Estimates, from a fitted model

# ML-estimated heat of formation [eV/atom]; ML-estimated modulus of compression [GPa]; ML-estimated melting point [K]; ML-estimated Debye temperature θ_D [K]; ML-estimated thermal conductivity k [W m⁻¹ K⁻¹]
LuMn5: -0.12, 98, 1500, 341, 5.8
KTmH2N2: -0.84, 44.9, 920, 311, 2.5
Mg(BiS2)2: -0.67, 41.3, 1100, 214, 1.0
AlBr4K: -1.67, 10.1, 550, 132, 0.58
Rb6BiI3O11: -1.32, 27.9, 1000, 187, 0.60
Zn2Si: -0.06, 77, 990, 413, 9
Co5Si3: -0.45, 208, 1600, 522, 13
ErBrO: -3.28, 44.9, 1700, 230, 3.7
LaNd [Pnma, #62]: -0.05, 30.4, 1200, 152, 10
PrTa6: 0.06, 137, 2200, 219, 12
GaRh3 [Pm-3m]: -0.36, 221, 1600, 338, 22
CeNb2: -0.02, 88, 1600, 168, 12
Cu3Sr2: -0.05, 34.4, 880, 204, 44
Sb8Te3S9: -0.24, 28.5, 810, 191, 0.79
SrSb3: -0.55, 34.6, 1000, 184, 3.1
AgLaO2: -2.40, 94, 2000, 250, 4.7
RbClO2F2: -1.09, 13.0, 380, 178, 0.70
Cs2F6Sn: -2.98, 18.5, 920, 174, 1.7
LuInO3: -2.91, 172, 2400, 399, 12
Ho2Zn2O5: -2.97, 144, 2100, 394, 4.9
Nd5Sb3: -1.13, 62, 2200, 214, 5.2
Ti0.55Nb0.45S2: -1.33, 52, 1500, 319, 4.0
MnB2O4: -2.61, 193, 1600, 759, 9
NaSH2Cl [Pm-3m, #221]: -0.91, 15.8, 470, 246, 1.6